# A fitted model's guesses (not calculations)

Calculations on IrRhGa in P-3m1 with ML-DFT (r2SCAN) yield an interband part of Im ε(ω) at a photon energy of 0.75 eV of 41.5.

With ML-DFT (r2SCAN), we obtain for Cu2Ag3Pd4Pt in P-1 an interband part of Im ε(ω) at a photon energy of 0.75 eV of 53.

Calculations on GeAlSi in P6_3/mmc with ML-DFT (r2SCAN) yield an interband part of Im ε(ω) at a photon energy of 0.75 eV of 3.15.

With ML-r2SCAN+rVV10, we obtain for Ba5Sc3S8 in R-3m an interband part of Im ε(ω) at a photon energy of 0.75 eV of 3.43.

Calculations on Sc4Pt5Al in P4/mmm with ML-DFT (r2SCAN) yield an interband part of Im ε(ω) at a photon energy of 0.75 eV of 32.5.

With ML-DFT (r2SCAN), we obtain for LaLuInAg6Rh in Pmma an interband part of Im ε(ω) at a photon energy of 0.75 eV of 54.

Calculations on Zn2Co6Ni9 in P6_3/mmc with ML-DFT (r2SCAN) yield an interband part of Im ε(ω) at a photon energy of 0.75 eV of 59.

With ML-DFT (r2SCAN), we obtain for Ba3HfMg2ScCd3 in P3m1 an interband part of Im ε(ω) at a photon energy of 0.75 eV of 43.2.

With ML-DFT (r2SCAN), we obtain for MnCo3 in I4/mmm an interband part of Im ε(ω) at a photon energy of 0.75 eV of 40.6.

Calculations on Ti4NiInC2 in P-6m2 with ML-DFT (r2SCAN) yield an interband part of Im ε(ω) at a photon energy of 0.75 eV of 41.8.

Calculations on RhIr5Si4 in C2/m with ML-DFT (r2SCAN) yield an interband part of Im ε(ω) at a photon energy of 0.75 eV of 33.6.

With ML-DFT (r2SCAN), we obtain for La2ZrNi3B2Ru3Pt4 in I-4m2 an interband part of Im ε(ω) at a photon energy of 0.75 eV of 44.2.

With ML-DFT (r2SCAN), we obtain for YSc8In3IrPt in F-43m an interband part of Im ε(ω) at a photon energy of 0.75 eV of 37.5.

Calculations on Zr3Cu2 in P4/mmm with ML-DFT (r2SCAN) yield an interband part of Im ε(ω) at a photon energy of 0.75 eV of 63.

With ML-DFT (r2SCAN), we obtain for Y6ScMn7C11 in P4/nmm an interband part of Im ε(ω) at a photon energy of 0.75 eV of 27.0.

Calculations on AgCuGe in P6_3/mmc with ML-DFT (r2SCAN) yield an interband part of Im ε(ω) at a photon energy of 0.75 eV of 53.